Surrogate-model predictions

| compound | functional | work of separation [J/m²] |
|---|---|---|
| P-6m2 WC(10-10) on I4/mcm Mo5Ge3(110) | ML-r2SCAN+rVV10 | 4.33 |
| cubic LaRh₂(111) with a cubic Ca(100) overlayer | ML-r2SCAN+rVV10 | 1.91 |